Machine-learning estimates for possibly hypothetical materials (not first-principles results)

With ML-r2SCAN with HSE06 band edges, we obtain for a Cr_Sc center in Sc3GaS6 [R3, rhombohedral] (remark: further charges may be stable) a (0/1+) CTL above the VBM of 0.28 eV.
With ML-BEEF-vdW, on RPBE's structures, we obtain for the (0001) surface of LuFe2Co [R-3m] an E_ads(H) from BEEF-vdW of -0.53 eV.
Calculations on In7Ge12As77Te4 glass (at.%) with ML-r2SCAN with HSE06's shift (remark: a learned potential made the glass; this method failed a lab check) yield an estimated optical band gap (Tauc) of 0.71 eV.
Calculations on YAgTe2 [P-42_1m, tetragonal] (at a temperature of 300 K) with ML-r2SCAN yield an isotopically pure lattice thermal conductivity of 1.11 W m⁻¹ K⁻¹.